Estimated by a model fitted to DFT

Q: What does estimated r²SCAN+rVV10 give for AlInP2(100) [zincblende (110)] grown on VFeSb(110)?
A: The separation work is 2.58 J/m^2.